Machine-learning estimates for materials that may not exist (not simulated directly)

[ML-DFT-r2SCAN] Sc3Sb (Pm-3n): shear modulus = 44.9 GPa
[ML-DFT-r2SCAN] Mg₃O₄V (P6₃/mmc): shear modulus = 126 GPa
[ML-DFT-r2SCAN] CuTi16S32 (P-3m1): shear modulus = 28.4 GPa
[ML-DFT-PBEsol] Ca₃N₃Os (Cmcm): shear modulus = 52 GPa
[ML-DFT-r2SCAN] CNSc₃ (Cmmm): shear modulus = 101 GPa
[ML-r2SCAN+rVV10] O₃STiTl₄ (P2₁/c): shear modulus = 8.9 GPa
[ML-DFT-r2SCAN] Al₂O₁₃Zr₅ (P2/m): shear modulus = 76 GPa
[ML-DFT-r2SCAN] Co₇Ge₂ (P3̄m1): shear modulus = 78 GPa
[ML-r2SCAN+rVV10] BiIn₂Te (P4/mmm): shear modulus = 23.1 GPa
[ML-r2SCAN+rVV10] F₂LiO₂Ta (P2₁/c): shear modulus = 45.6 GPa
[ML-r2SCAN+rVV10] AsNiP₂Si (Cm): shear modulus = 64 GPa
[ML-DFT-r2SCAN] Ba6O3NF2 (C2/m): shear modulus = 30.4 GPa
[ML-r2SCAN+rVV10] Cs₂GeS₃SiTe₃Tl₂ (P1̄): shear modulus = 5.9 GPa
[ML-r2SCAN+U] As12Cu6O25 (C2): shear modulus = 19.9 GPa
[ML-DFT-r2SCAN] HgSe₄SiTl₂ (I4̄2m): shear modulus = 11.3 GPa
[ML-DFT-r2SCAN] SiUW (Pnma): shear modulus = 82 GPa